Estimates, from a fitted model

ML-estimated formation enthalpy per atom [eV/at.]
W3Be2Li2O12, -2.4
Cs2SiBr2O8, -1.2
CeB5ClO11, -2.6
NiH4Cl2O2, -1.1
Pt2Pd5, -0.02
RbNBr2 [Pnma, No. 62], -0.9
MnH4NO4, -0.9
Sm0.95Yb0.05CoO2.982, -2.6
BiFe, 0.14
CrClO3, -1.3
AlBrO, -2.5
PdBaO2, -1.9
Cr2AsF2, -1.7
NdMn [Pm-3m], -0.03
Gd3Na4Rb2P5, -1.0
TcCsO4, -1.8